Approximate values from a learned model for real and hypothetical materials (not calculations):

- amorphous La35As29Mg20Al16 oxide: ML-r2SCAN (remark: a learned potential made the glass) E_form -3.0 eV per atom
- Tl(0001) on a MgF2(101) substrate: ML-r2SCAN+rVV10 with HSE06 band edges electron barrier height 2.3 eV